# ML estimates for possibly hypothetical materials (not simulated directly)

ML-r²SCAN gives Ca3Fe2Ge7 (Cmmm) a bulk resistivity at room temperature of 82 micro-ohm cm.
ML-r²SCAN predicts that orthorhombic Ga1 H2 V3 (Ama2) has a bulk resistivity at room temperature of 34.9 micro-ohm cm.
ML-PBEsol predicts that Y4Ti3N5 (I41/amd) has a bulk resistivity at room temperature of 53 micro-ohm cm.
ML-r²SCAN gives tetragonal N1 Nb2 Zr1 (P4/nmm) a bulk resistivity at room temperature of 35.4 micro-ohm cm.